Estimates for ideal, clean interfaces

With ML-r2SCAN+rVV10, we obtain for Be(0001) on V2C(111) (ζ-Fe2N structure) (remark: this method has passed no lab check, and failed one on pairs that react) a work of separation of 3.35 J/m².
Calculations on Pm-3n Nb3Sn(100) on R-3m SnSb2Te4(0001) with ML-r2SCAN+rVV10 (remark: this method failed a lab check: work of separation) yield a work of separation of 2.18 J/m².